Machine-learned estimates follow: all values approximate what the named method would give, and none is a calculation or measurement. Some random noise has been added.

The surrogate r2SCAN+rVV10 prediction for the separation energy per unit area (after relaxation, impurity kept on the side that minimizes the energy) of MoN(10-10) (δ-MoN structure) coated with Y(0001), with 3.1e14 atoms/cm² of B at the boundary (remark: this method has passed no lab check, and failed one on pairs that react) is 2.8 J/m^2.
The surrogate r2SCAN+rVV10 prediction for the relaxed work of separation (cost per unit area of detaching the film, with the impurity on the more favourable face) of Nb(110) bonded to NbO(110) (niobium monoxide structure) with 11.0 atoms/nm² of N in between (remark: this method has passed no lab check, and failed one on pairs that react) is about 3.7 J/m^2.
For Ta-terminated TaN(0001) (ε-TaN structure) covered first with 7.7 atoms of F per square nanometre and then with Ag(001) (remark: this method has passed no lab check, and failed one on pairs that react), the surrogate r2SCAN+rVV10 work of adhesion (energy per area to part the interface into relaxed surfaces, leaving the impurity where the energy is lower) is 0.9 J/m^2.
If you need the impurity-modified work of separation for the interface between Bi(0001) and Ti₂N(111) (anti-rutile structure) containing F at 1.62 monolayer coverage (remark: this method has passed no lab check, and failed one on pairs that react), surrogate r2SCAN+rVV10 gives about 0.3 J/m^2.
